ML-DFT-r2SCAN gives CaCuTeO6 (P-1) a distance to the next conduction band of its spin of 0.45 eV. ML-DFT-r2SCAN gives SrIrV2O8 (P-3) a distance to the next conduction band of its spin of 1.75 eV. ML-r2SCAN+rVV10 gives Rb2FeGeC4 (Fddd) a distance to the next conduction band of its spin of 0.04 eV. ML-DFT-r2SCAN predicts that K2CuAlO4 (P2/m) has a distance to the next conduction band of its spin of 0.41 eV. ML-DFT-r2SCAN gives GdEr10Sc5O24 (P4/mmm) a distance to the next conduction band of its spin of 0.16 eV. ML-r2SCAN+rVV10 gives Cs2Sc2NpS6 (C2/m) a distance to the next conduction band of its spin of 0.03 eV. ML-r2SCAN+U predicts that RbK2BiCr2O8 (C2) has a distance to the next conduction band of its spin of 0.07 eV. ML-r2SCAN+U predicts that PdNi2VO6 (P1) has a distance to the next conduction band of its spin of 0.26 eV. ML-r2SCAN+U gives TlMnZrF7 (Cmcm) a distance to the next conduction band of its spin of 0.06 eV. ML-r2SCAN+U predicts that Mg3Ni2Sb2O8 (P3m1) has a distance to the next conduction band of its spin of 0.19 eV. ML-r2SCAN+rVV10 predicts that C6H16Cl4CuN2 (P-1) has a distance to the next conduction band of its spin of 1.03 eV. ML-r2SCAN+U predicts that K2Fe2InF11 (P32) has a distance to the next conduction band of its spin of 0.01 eV. ML-DFT-r2SCAN gives Ba3MnN3 (Cmcm) a distance to the next conduction band of its spin of 0.10 eV. ML-DFT-r2SCAN predicts that Cs2NiSn3O12 (R-3m) has a distance to the next conduction band of its spin of 0.07 eV. ML-r2SCAN+U gives RbKUCl6 (P-31c) a distance to the next conduction band of its spin of 0.00 eV. ML-r2SCAN+rVV10 gives BaAg2OsBr8 (P-1) a distance to the next conduction band of its spin of 0.04 eV. ML-r2SCAN+U gives Ba2CoRuO6 (C2/m) a distance to the next conduction band of its spin of 0.03 eV. ML-r2SCAN+rVV10 predicts that O8H8Br2CoN2P2 (C2/c) has a distance to the next conduction band of its spin of 0.01 eV. ML-DFT-r2SCAN gives Ca2Eu(BO3)2 (C2/c) a distance to the next conduction band of its spin of 0.90 eV. ML-DFT-r2SCAN predicts that Eu3NbO7 (Cmcm) has a distance to the next conduction band of its spin of 0.00 eV. ML-r2SCAN+rVV10 predicts that Na2VSe5 (C2) has a distance to the next conduction band of its spin of 0.11 eV. ML-r2SCAN+U gives AgNiGaF6 (P-31c) a distance to the next conduction band of its spin of 0.97 eV. ML-r2SCAN+U gives Mn5Ge3S16 (C2/m) a distance to the next conduction band of its spin of 0.03 eV. ML-r2SCAN+U predicts that YFe3(ScO3)4 (R32) has a distance to the next conduction band of its spin of 0.01 eV.